Learned estimates of DFT results for materials that may not exist.

With ML-r2SCAN+rVV10, we obtain for the 1L-MoSSe (Se side down)/Sb (0001) interface an unrelaxed interfacial cleavage energy of 0.24 J/m2.
Calculations on rhombohedral W2Mg3H18 [R-3c] (temperature: 300) with ML-r²SCAN yield an isotopically pure average lattice thermal conductivity at room temperature (r2SCAN, BTE) of 4.1 W/(m K).
Calculations on N on S's site in SrGaAlS4 [P4/nbm] with ML-r2SCAN with HSE06 band edges (remark: further charges may be stable) yield a (0/-) level relative to the valence band maximum of 1.46 eV.
Calculations on Cd (0001)/Ta3N5 (011) (pseudobrookite type) with ML-r2SCAN+rVV10 with HSE06 band edges yield a Schottky barrier to the conduction band of -0.03 eV.
With ML-r²SCAN, we obtain for Sc8Ti9RhSi36 [Ibam] a K_0 of 129 GPa.
With ML-r2SCAN+rVV10, we obtain for triclinic Ga2O5Se [P1] an average electron effective mass of 1.32 m_e.
Calculations on Ni2Si (001) on RuS2 (100) with ML-r2SCAN+rVV10 with HSE06 band edges (remark: this method failed a lab check) yield a Schottky barrier to the conduction band of 0.22 eV.
Calculations on As on S's site in MgZnS2 [P-4m2] (in the growth that favours it most) with ML-r2SCAN with HSE06 band edges (remark: further charges may be stable) yield an energy of defect formation with the Fermi level at the gap centre of 1.33 eV.
Calculations on the a-ZrO2/largely disordered MgRu interface with ML-r²SCAN (remark: a learned potential made the glass; this method failed a lab check) yield a metal gate effective work function of 3.69 eV.
Calculations on PdRu4 [I4/m] with ML-r²SCAN yield a free-carrier plasma frequency of 6.25 eV.
With ML-r2SCAN+rVV10, we obtain for NbSi2 (0001)/BaWO4 (001), lattice match 2 (remark: this method failed a lab check) a work of interfacial separation of 1.00 J/m2.
With ML-r²SCAN, we obtain for NaSrBO3 [C2/m] (at 300 K) a lattice thermal conductivity κ_pure of isotopically pure material of 2.39 W/(m K).
Calculations on the Ca_i defect in orthorhombic ZnCaGeO4 [Cmcm] with ML-HSE06 (remark: further charges may be stable) yield a (+/0) level relative to the valence band maximum of 4.09 eV.
With ML-r²SCAN, we obtain for cubic NbSr6O8(110) [Fm-3m] an electron work function of 2.56 eV.
Calculations on a film of CrP2 on InGaAs2 (001) with ML-r²SCAN yield an interfacial energy per unit area (γ_int) of 1.33 J/m2.
With ML-r2SCAN+rVV10, we obtain for rhombohedral Sn2CuIr2Hf2Li [R3m] a formation energy per atom of -0.65 eV/atom.
With ML-r2SCAN+rVV10 with HSE06 band edges, we obtain for Mo2N (001) on Cu2CdGeS4 (010) (remark: this method failed a lab check) a Schottky barrier to the conduction band of 0.64 eV.
Calculations on a film of WNi4 on CdTe (110) with ML-r2SCAN with HSE06 band edges (remark: this method failed a lab check) yield a Schottky barrier to the conduction band of 0.02 eV.
With ML-r2SCAN+rVV10, we obtain for glassy (Al2O3)0.261(In2O3)0.188(SnO2)0.333(SiO2)0.217 (remark: a learned potential made the glass) an E_form of -2.43 eV/atom.
Calculations on the a-Al2O3/TaSi3 interface, interfacial oxygen 4.5 nm⁻² with ML-r²SCAN (remark: a learned potential made the glass; this method failed a lab check) yield a metal gate effective work function of 4.25 eV.
Calculations on the (112) surface of Cu4Bi2O [P-1] with ML-r2SCAN+rVV10 yield a specific surface energy of 0.62 J/m2.
Calculations on glassy (Al2O3)0.205(SiO2)0.41(HfO2)0.386 with ML-r2SCAN with HSE06's shift (remark: a learned potential made the glass; this method failed a lab check) yield an estimated band gap energy by the Tauc method of 6.02 eV.
Calculations on monoclinic NpTl2GeS4 [P2/m] with ML-r²SCAN yield an electronic part of the relative permittivity at the r²SCAN level of 10.0.
Calculations on rhombohedral Mo6Bi4Cu4AlTa7 [R-3m] with ML-r²SCAN yield a modulus of rigidity of 45.3 GPa.
With ML-r²SCAN, we obtain for triclinic Ru4Cu2InMg2Ac3 [P-1] an intrinsic resistivity at 300 K of 72 μΩ·cm.
With ML-r2SCAN+U+rVV10, we obtain for As3Si2O8 [P21/c] a modulus of rigidity of 18.1 GPa.
Calculations on monoclinic LaP2O2N3 [P2_1/c] with ML-HSE06 yield an estimated E_g of 5.10 eV.
Calculations on glassy Hf0.44Y0.29Si0.14Zn0.13O1.34N0.26 with ML-r²SCAN (remark: a learned potential made the glass) yield a static dielectric constant of 17.7.
Calculations on hexagonal GaV8C4 [P6_3/mmc] with ML-r²SCAN yield a free-carrier plasma frequency of 2.42 eV.
With ML-r²SCAN, we obtain for orthorhombic WLaSbO6 [Pca2_1] a formation energy per atom of -2.54 eV/atom.
Calculations on cubic MnRbCsF6 [F-43m] (T/K = 300) with ML-r2SCAN+U yield a lattice thermal conductivity κ_pure of isotopically pure material of 0.70 W/(m K).
Calculations on YRh on CdSe(000-1) with ML-r²SCAN yield an interfacial energy per unit area (γ_int) of -0.84 J/m2.